# Output of a DFT surrogate for real and hypothetical materials

We ran ML-r2SCAN with HSE06 band edges on Zr5Si3 deposited on AlGaN2 (10-10) (remark: this method failed a lab check) and found that its ΦBn is 1.56 eV. We ran ML-r2SCAN with HSE06 band edges on YB2 deposited on CdZnTe2 (110) (remark: this method failed a lab check) and found that its ΦBn is 0.49 eV. When Nb3Rh deposited on AlN (000-1) is calculated with ML-r2SCAN with HSE06 band edges (remark: this method failed a lab check), the ΦBn is 2.12 eV. We ran ML-r2SCAN with HSE06 band edges on HfW2 on SiGe(110) (remark: this method failed a lab check) and found that its ΦBn is 0.53 eV. We ran ML-r2SCAN with HSE06 band edges on Pt5Ga3 on GaN(000-1) (remark: this method failed a lab check) and found that its ΦBn is 1.26 eV. When CoAl deposited on AlGaN2 (0001) is calculated with ML-r2SCAN with HSE06 band edges (remark: this method failed a lab check), the ΦBn is 1.66 eV. We ran ML-r2SCAN with HSE06 band edges on NbTe2 deposited on AlAs (001) (remark: this method failed a lab check) and found that its ΦBn is 0.98 eV. We ran ML-r2SCAN with HSE06 band edges on Zr3In deposited on Si (100), with Te segregated at the interface (remark: this method failed a lab check) and found that its ΦBn is 0.24 eV. We ran ML-r2SCAN with HSE06 band edges on ErAu2 deposited on InGaP2 (110) (remark: this method failed a lab check; 4f levels left out) and found that its ΦBn is 0.73 eV. We ran ML-r2SCAN with HSE06 band edges on La3In on AlGaN2(0001) (remark: this method failed a lab check) and found that its ΦBn is 0.89 eV. We ran ML-r2SCAN with HSE06 band edges on YB2 deposited on AlGaN2 (000-1) (remark: this method failed a lab check) and found that its ΦBn is 0.47 eV. When Os deposited on 4H-SiC (0001) is calculated with ML-r2SCAN with HSE06 band edges (remark: this method failed a lab check), the ΦBn is 2.11 eV. We ran ML-r2SCAN with HSE06 band edges on ScP deposited on F-terminated diamond (110) (remark: this method failed a lab check) and found that its ΦBn is 1.10 eV. We ran ML-r2SCAN with HSE06 band edges on NiSi deposited on N-terminated diamond (100) (remark: this method failed a lab check) and found that its ΦBn is 3.14 eV. When Nb3Ga deposited on ZnTe (001) is calculated with ML-r2SCAN with HSE06 band edges (remark: this method failed a lab check), the ΦBn is 1.37 eV. When Hf5Ge3 deposited on Ge (111) is calculated with ML-r2SCAN with HSE06 band edges (remark: this method failed a lab check), the ΦBn is 0.55 eV.